Values estimated by a neural network (not first-principles results):

ML-r2SCAN+rVV10 gives a-B-Zr-Al-Si-O-N (cation ratio B:Zr:Al:Si = 35:22:22:21, N/(N+O) = 0.45) (remark: a learned potential made the glass) a ΔEf of -2.1 eV per atom. ML-r2SCAN+rVV10 predicts that a-Ge–Sb–Te (7 at.% Ge, 25 at.% Sb and 68 at.% Te) (remark: a learned potential made the glass) has a ΔEf of 0.0 eV per atom. ML-r2SCAN+rVV10 predicts that a-N:H (13 at.% H, mass density 2.238 g cm⁻³) (remark: a learned potential made the glass) has a ΔEf of 0.0 eV per atom. ML-r2SCAN+rVV10 predicts that a-SiMgZrOx (Si:Mg:Zr = 57:38:5) (remark: a learned potential made the glass) has a ΔEf of -3.0 eV per atom. ML-r2SCAN+rVV10 predicts that a-Ge–Te–Se (6 at.% Ge, 81 at.% Te and 13 at.% Se) (remark: a learned potential made the glass) has a ΔEf of 0.1 eV per atom. ML-r2SCAN+rVV10 gives amorphous In–Ag–Ge alloy (42 at.% In, 26 at.% Ag and 32 at.% Ge) (remark: a learned potential made the glass) a ΔEf of 0.1 eV per atom. ML-r2SCAN+rVV10 gives amorphous Cu46Ir50H4 at 2.595 g/cm³ (remark: a learned potential made the glass) a ΔEf of 0.3 eV per atom. ML-r2SCAN+rVV10 gives a-MgPbBiOx (Mg:Pb:Bi = 46:44:10) (remark: a learned potential made the glass) a ΔEf of -1.9 eV per atom.